Estimated by a model fitted to DFT

[ML-predicted r2SCAN+rVV10] Mo3B2 (201) (P4/mbm) deposited on PdAs2 (110) (Pa-3): ideal work of separation = 2.95 J/m^2
[ML-predicted r2SCAN+rVV10] Ni3C (10-14) (R-3c) deposited on BaAgP (10-10) (P6_3/mmc) (remark: this method failed a lab check: work of separation): ideal work of separation = 1.93 J/m^2
[ML-predicted r2SCAN+rVV10] Ca (110) (Fm-3m) deposited on Co (10-11) (P6_3/mmc): ideal work of separation = 2.65 J/m^2
[ML-predicted r2SCAN+rVV10] Cs (110) (Im-3m) deposited on AlSb (110) (F-43m) (remark: this method failed a lab check: work of separation): ideal work of separation = 0.74 J/m^2
[ML-predicted r2SCAN+rVV10] Pt2Ge3 (100) (Pnma) deposited on BaSiF6 (11-20) (R-3m) (remark: this method failed a lab check: work of separation): ideal work of separation = 0.38 J/m^2
[ML-predicted r2SCAN+rVV10] CaO2 (001) (I4/mmm) deposited on Ar (100) (Fm-3m): ideal work of separation = 0.1 J/m^2
[ML-predicted r2SCAN+rVV10] YB12 (100) (Fm-3m) deposited on Ag (111) (Fm-3m): ideal work of separation = 1.84 J/m^2
[ML-predicted r2SCAN+rVV10] TmIn3 (100) (Pm-3m) deposited on Sr3SnO (100) (Pm-3m): ideal work of separation = 1.45 J/m^2
[ML-predicted r2SCAN+rVV10] Bi (01-12) (R-3m) deposited on TiAl3 (112) (I4/mmm): ideal work of separation = 1.52 J/m^2
[ML-predicted r2SCAN+rVV10] Pm-3m Ni3Si(110) on I4/mcm Fe2B(101): ideal work of separation = 5.34 J/m^2
[ML-predicted r2SCAN+rVV10] YRh2 (100) (Fd-3m) deposited on MoC (10-10) (P-6m2): ideal work of separation = 4.11 J/m^2
[ML-predicted r2SCAN+rVV10] Mg2V2O7 (001) (P-1) deposited on AlP (111)A (F-43m): ideal work of separation = 1.32 J/m^2
[ML-predicted r2SCAN+rVV10] interface between Al (001) and WC-terminated W2C (110) (remark: this method has passed no lab check, and failed one on pairs that react): ideal work of separation = 3.35 J/m^2
[ML-predicted r2SCAN+rVV10] Mn2Au (001) (I4/mmm) deposited on ZnTe (110) (F-43m) (remark: this method failed a lab check: work of separation): ideal work of separation = 1.39 J/m^2
[ML-predicted r2SCAN+rVV10] CuAlSe2 (101) (I-42d) deposited on Ge (110) (Fd-3m): ideal work of separation = 1.02 J/m^2
[ML-predicted r2SCAN+rVV10] Er (10-10) (P6_3/mmc) deposited on KErS2 (10-14) (R-3m) (remark: this method failed a lab check: work of separation): ideal work of separation = 1.37 J/m^2
[ML-predicted r2SCAN+rVV10] P4/mmm NbRu(111) on P63mc AlN(10-10) (remark: this method failed a lab check: work of separation): ideal work of separation = 2.62 J/m^2
[ML-predicted r2SCAN+rVV10] interface between Ca (001) and KCl (001) (remark: this method failed a lab check: a work of adhesion's change between two substrates): ideal work of separation = 0.22 J/m^2
[ML-predicted r2SCAN+rVV10] C2/c BiO2(100) on F-43m SiGe(110): ideal work of separation = 1.86 J/m^2
[ML-predicted r2SCAN+rVV10] SrPd2 (111) (Fd-3m) deposited on YB6 (111) (Pm-3m): ideal work of separation = 2.14 J/m^2
[ML-predicted r2SCAN+rVV10] Cu (111) (Fm-3m) deposited on TiGe2 (010) (Fddd): ideal work of separation = 2.56 J/m^2
[ML-predicted r2SCAN+rVV10] I4/mcm Ir3Si(110) on Pm-3m SrTiO3(110) (remark: this method failed a lab check: work of separation): ideal work of separation = 1.6 J/m^2
[ML-predicted r2SCAN+rVV10] Pnma SrNbO3(101) on Fm-3m SrO(100) (remark: this method failed a lab check: work of separation): ideal work of separation = 1.44 J/m^2
[ML-predicted r2SCAN+rVV10] Ni3C (10-14) (R-3c) deposited on TaSi2 (10-10) (P6_422): ideal work of separation = 5.13 J/m^2
[ML-predicted r2SCAN+rVV10] HfMo2 (111) (Fd-3m) deposited on BN (111)A (F-43m) (remark: this method failed a lab check: work of separation): ideal work of separation = 4.72 J/m^2
[ML-predicted r2SCAN+rVV10] IrGe4 (10-11) (P3_121) deposited on Cu2HgSiTe4 (001) (I-42m) (remark: this method failed a lab check: work of separation): ideal work of separation = 0.82 J/m^2
[ML-predicted r2SCAN+rVV10] FeP2 (010) (Pnnm) deposited on Fe2O3 (01-12) (R-3c): ideal work of separation = 1.53 J/m^2
[ML-predicted r2SCAN+rVV10] interface between Mo (110) and MgF2 (101) (remark: this method failed a lab check: a work of adhesion's change between two substrates): ideal work of separation = 0.85 J/m^2
[ML-predicted r2SCAN+rVV10] Ru5Si3 (110) (Pbam) deposited on NbIr3 (110) (Pm-3m): ideal work of separation = 5.74 J/m^2
[ML-predicted r2SCAN+rVV10] Pm-3m ScRh3(110) on Fm-3m Pd(110): ideal work of separation = 4.9 J/m^2
[ML-predicted r2SCAN+rVV10] Co2Al9 (001) (P2_1/c) deposited on ZnSnSb2 (100) (I-42d) (remark: this method failed a lab check: work of separation): ideal work of separation = 1.38 J/m^2
[ML-predicted r2SCAN+rVV10] interface between CoAl (110) and IrO2 (110) (remark: this method has passed no lab check, and failed one on pairs that react): ideal work of separation = 3.18 J/m^2